* PuNI in P4/nmm, #129, (102) surface plane: ML-RPBE RPBE adsorption energy of C 3.8 eV
* Cu2SnSb2 in P63/mmc, #194, (10-11) surface plane: ML-r2SCAN r²SCAN ΔE_ads(O) 0.8 eV
* ordered Mg0.8Zn0.2Te in I-4, #82, (001) surface plane: an ML model of the study of adsorption in HSE06 (starting from r²SCAN's structures) ΔE_ads(OH) at the HSE06 level 0.6 eV
* V4Mo3Ir in P1, #1, (100) surface plane: ML-RPBE RPBE adsorption energy of N -2.0 eV
* Al8Fe5C3S in Cc, #9, (100) surface plane: ML-r2SCAN r²SCAN ΔE_ads(C) 2.5 eV
* Sc2Zr2N3 in C2/m, #12, (10-1) surface plane: ML-RPBE RPBE adsorption energy of H -0.7 eV
* Re3OsN in P-43m, (331) surface: an ML model of the study of adsorption in HSE06+D4 (starting from r²SCAN's structures) HSE06-D4 E_ad of H -1.1 eV
* NbV4Cu3BSe9 in P-3m1, (0001) surface: an ML model of the study of adsorption in HSE06 (starting from r²SCAN's structures) H adsorption energy (HSE06) -0.1 eV
* La4InGe in P21/m, #11, (10-1) surface plane: ML-RPBE RPBE-calculated adsorption energy E_ads for OH -2.1 eV
* CaSnSb2 in I-42d, #122, (110) surface plane: ML-RPBE RPBE adsorption energy of O -0.2 eV
* Ti8Au5N3 in P-31m, #162, (0001) surface plane: ML-r2SCAN r²SCAN ΔE_ads(F) -0.1 eV
* Fe4Ga in I4/m, #87, (121) surface plane: ML-r2SCAN r²SCAN ΔE_ads(O) -1.0 eV